Rough figures, taken from calculations and perturbed at random.

Approximate HSE association energy (positive = bound) for Fermi level at the valence band maximum for S on O's site next to interstitial Cu in α-quartz SiO2 (P3221) (remark: S_O–Cu_i(+2) is lower with its parts further apart; S_O(+2) may not be converged; the host may rearrange around S_O(+2)): -1.0 eV.
At the approximate r²SCAN level, the association energy (positive = bound) for (Sb_Si-Vac_Si)⁰ formed from Sb_Si⁺ + Vac_Si⁻ for the Vac_Si-Sb_Si complex in Si (silicon) is 2.0 eV.
Applied to the F_i-Si_Zr complex in monoclinic zirconia (remark: the host may rearrange around Si_Zr–F_i(0); Si_Zr–F_i can rearrange into a lower defect; the host may rearrange around F_i(0); F_i can rearrange into a lower defect), approximate HSE gives the association energy (positive = bound) for (Si_Zr-F_i)⁰ formed from Si_Zr⁰ + F_i⁰ as 1.0 eV.
Result for the Sn_Ga-Li_Zn complex in InGaZnO4 (IGZO) (P2/m, No. 10, modeled as an ordered alloy), approximate PBE0 level, association energy (positive = bound) for (Li_Zn-Sn_Ga)²⁺ formed from Li_Zn⁺ + Sn_Ga⁺: 0.4 eV.
Checked the approximate PBE0 association energy (positive = bound) for (Sc_Hf-Sr_Hf)⁰ formed from Sc_Hf⁻ + Sr_Hf⁺ for the Sr_Hf-Sc_Hf complex in monoclinic hafnium oxide (remark: the host may rearrange around Sc_Hf–Sr_Hf(0); the host may rearrange around Sr_Hf(+1)) and got about 1.4 eV.
With exchange and correlation described by approximate r²SCAN, the association energy (positive = bound) for (C_N-Vac_N)⁰ formed from C_N⁻ + Vac_N⁺ for C on N's site next to a vacancy of N in wurtzite GaN (P63mc) is 0.95 eV.
In the approximate r²SCAN description of the H_i-N_O complex in alpha-quartz silica (remark: N_O–H_i(-2) is lower with its parts further apart), the association energy (positive = bound) for (N_O-H_i)²⁻ formed from N_O⁻ + H_i⁻ is -0.91 eV.
Approximate HSE | the H_i-Si_Y complex in cubic yttrium oxide | association energy (positive = bound) for (Si_Y-H_i)⁰ formed from Si_Y⁺ + H_i⁻ | 0.35 eV
